A fitted model's guesses for possibly hypothetical materials.

Calculations on La<sub>3</sub>Te<sub>2</sub> (space group No. 12) with ML-r2SCAN+rVV10 yield an estimated bandgap energy of 0.00 eV.